These calculated values have been blurred a little, so none is exact

silicon carbide (SiC) (F-43m), vacancy-mediated S diffusion on the Si sublattice, 3C, singly positive, unpaired electrons: 1
functional: approximate DFT-HSE06
3D migration barrier: 6.55 eV

HZO (HfZrO4) (Pc), complex formed by an Y-on-Hf substitution and an Y-on-Hf substitution (YHf–YHf), ordered mixed crystal
functional: approximate DFT-HSE06
complex binding energy ((Y_Hf–Y_Hf)^{2-} from Y_Hf^{-} + Y_Hf^{-}, isolated defects minus complex): 0.25 eV

wurtzite beryllium oxide (P63mc), beryllium divacancy (VBe–VBe)
functional: approximate DFT-HSE06
remark: v_Be–v_Be can rearrange into a lower defect
complex binding energy (neutral defects, isolated defects minus complex): 0.64 eV

diamond cubic Si (Fd-3m), Bi on Si's site next to Pt on Si's site
functional: approximate DFT-HSE06
remark: Bi_Si–Pt_Si(-1) has rearranged away from the named sites; Bi_Si–Pt_Si(-2) has rearranged away from the named sites; at or just beyond a band edge in HSE06
(-/2-) charge transition level above the VBM: 1.35 eV

beta-silicon nitride (P63/m), complex formed by a C-on-N substitution and a B-on-Si substitution (CN–BSi)
functional: approximate DFT-HSE06
complex binding energy ((B_Si–C_N)^{2-} from B_Si^{-} + C_N^{-}, isolated defects minus complex): -0.84 eV

2H-molybdenum disulfide (P63/mmc), complex formed by a H interstitial defect and a Mo monovacancy (H_i–V_Mo)
functional: approximate DFT-HSE06
(-/2-) charge transition level below the CBM: 0.59 eV

zinc telluride (ZnTe), As diffusing interstitially, singly positive
functional: approximate DFT-r2SCAN
3D migration barrier: 0.7 eV

monoclinic hafnium oxide (P21/c), complex formed by a N-on-O substitution and a Mg-on-Hf substitution (NO–MgHf)
functional: approximate DFT-HSE06
remark: Mg_Hf–N_O(+3) has rearranged away from the named sites; the host may rearrange around N_O(+3)
complex binding energy ((Mg_Hf–N_O)^{3+} from Mg_Hf^{0} + N_O^{3+}, isolated defects minus complex): 3.25 eV

cubic diamond (carbon), complex formed by Sn on a lattice site and Si on a lattice site (SnC–SiC)
functional: approximate DFT-HSE06
complex binding energy (p-type limit, EF = Ev, isolated defects minus complex): -0.86 eV

zinc-blende CdTe (F-43m), Ag on Cd's site next to Ga on Cd's site
functional: approximate DFT-HSE06
complex binding energy (neutral defects, isolated defects minus complex): 1.63 eV

monoclinic zirconia, complex formed by a H interstitial defect and a La-on-Zr substitution (H_i–La_Zr)
functional: approximate DFT-HSE06
complex binding energy ((La_Zr–H_i)^{+} from La_Zr^{0} + H_i^{+}, isolated defects minus complex): 0.01 eV

hexagonal boron nitride, complex formed by a C-on-B substitution and a Be-on-B substitution (CB–BeB)
functional: approximate DFT-HSE06
complex binding energy ((Be_B–C_B)^{-} from Be_B^{-} + C_B^{0}, isolated defects minus complex): -0.08 eV

alumina (Al2O3) (R-3c), F diffusing interstitially, corundum, singly negative
functional: approximate DFT-HSE06
3D migration barrier: 2.26 eV

rhombohedral lanthanum aluminate, complex formed by a Mg-on-Al substitution and a F-on-O substitution (MgAl–FO)
functional: approximate DFT-HSE06
complex binding energy ((F_O–Mg_Al)^{+} from F_O^{+} + Mg_Al^{0}, isolated defects minus complex): 0.88 eV

indium phosphide (InP), Cl diffusing interstitially, singly negative
functional: approximate DFT-r2SCAN
3D migration barrier: 0.85 eV

anatase TiO2 (I41/amd), N on O's site next to a vacancy of O
functional: approximate DFT-HSE06
remark: N_O–v_O(+1) is lower with its parts further apart; a level of N_O–v_O may be missing
complex binding energy (neutral defects, isolated defects minus complex): 1.99 eV

α-quartz silica (P3221), complex formed by a F-on-O substitution and a C-on-Si substitution (FO–CSi)
functional: approximate DFT-HSE06
remark: the host may rearrange around F_O(0)
complex binding energy (neutral defects, isolated defects minus complex): 2.55 eV

gallium nitride (GaN), complex formed by a Fe-on-Ga substitution and an As-on-N substitution (FeGa–AsN)
functional: approximate DFT-HSE06
complex binding energy (neutral defects, isolated defects minus complex): 0.46 eV

cubic scandium oxide (Ia-3), oxygen divacancy (VO–VO)
functional: approximate DFT-HSE06
complex binding energy ((V_O–V_O)^{0} from V_O^{0} + V_O^{0}, isolated defects minus complex): -0.24 eV

germanium (Ge), complex formed by N on a lattice site and B on a lattice site (NGe–BGe)
functional: approximate DFT-HSE06
complex binding energy ((B_Ge–N_Ge)^{3-} from B_Ge^{-} + N_Ge^{-} + e⁻, isolated defects minus complex): -0.23 eV

zinc-blende SiGe, complex formed by an O interstitial defect and a Ge monovacancy (O_i–V_Ge), ordered mixed crystal
functional: approximate DFT-HSE06
remark: v_Ge–O_i can rearrange into a lower defect; v_Ge(-1) can rearrange into a lower defect
complex binding energy (EF = Ev + Eg/2, isolated defects minus complex): 2.57 eV

c-indium oxide, complex formed by a Ti-on-In substitution and a Hf-on-In substitution (TiIn–HfIn)
functional: approximate DFT-HSE06
complex binding energy (Fermi level at the host's own trapped hole's level, isolated defects minus complex): -0.35 eV

aluminum nitride (AlN), complex formed by a Hf-on-Al substitution and a Ge-on-Al substitution (HfAl–GeAl)
functional: approximate DFT-HSE06
(-/2-) charge transition level above the VBM: 5.56 eV

tantalum nitride (TaN) (P-6m2), vacancy-mediated O diffusion on the N sublattice, WC-type
functional: approximate DFT-r2SCAN
migration energy for two-dimensional diffusion in the (0 0 1) plane: 4.18 eV

disilicon dinitride oxide (Si2N2O) (Cmc21), complex formed by a H interstitial defect and a Si monovacancy (H_i–V_Si)
functional: approximate DFT-HSE06
remark: v_Si(-3) may not be converged; v_Si can rearrange into a lower defect
complex binding energy ((V_Si–H_i)^{2-} from V_Si^{3-} + H_i^{+}, isolated defects minus complex): 4.34 eV

zinc oxide (ZnO), Zr diffusing interstitially, net charge +4
functional: approximate DFT-r2SCAN
remark: In r2SCAN another form that isn't compact lies up to 0.4 eV below the one that the barrier counts from
migration energy for two-dimensional diffusion in the (0 0 1) plane: 1.47 eV

2H-tungsten disulfide, complex formed by a N-on-S substitution and a C-on-S substitution (NS–CS)
functional: approximate DFT-HSE06
remark: C_S–N_S(-2) has its parts in two layers
(-/2-) charge transition level above the VBM: 1.49 eV

cubic calcium fluoride, complex formed by a F monovacancy and an Y-on-Ca substitution (VF–YCa)
functional: approximate DFT-HSE06
(0/-) charge transition level above the VBM: 9.4 eV

BAs (F-43m), Li migration by the interstitial mechanism, zinc-blende, charge +1
functional: approximate DFT-r2SCAN
3D migration barrier: 1.79 eV

cuprite cuprous oxide, complex formed by a Cu monovacancy and a Zn-on-Cu substitution (VCu–ZnCu)
functional: approximate DFT-HSE06
remark: the host may rearrange around v_Cu(0)
complex binding energy (neutral defects, isolated defects minus complex): 2.23 eV

β-gallium oxide, complex formed by a S-on-O substitution and a F-on-O substitution (SO–FO)
functional: approximate DFT-HSE06
complex binding energy (neutral defects, isolated defects minus complex): 0.07 eV

zirconium silicate (ZrSiO4) (I41/amd), F diffusing interstitially, zircon-type, singly positive
functional: approximate DFT-r2SCAN
remark: At the highest saddle the closed shell isn't the lowest electronic state
energy barrier for migration along [0 1 0]: 1.43 eV